These calculated values have been blurred a little, so none is exact

Within approximate HSE06 hybrid DFT, cadmium replacing gallium adjacent to calcium replacing gallium in wurtzite gallium nitride in P63mc is found to have a complex binding energy (isolated defects minus complex) for neutral defects of 0.28 eV. Within approximate HSE06 hybrid DFT, a gallium interstitial adjacent to nitrogen replacing oxygen in β-gallium oxide is found to have a complex binding energy (isolated defects minus complex) for neutral defects of 2.44 eV.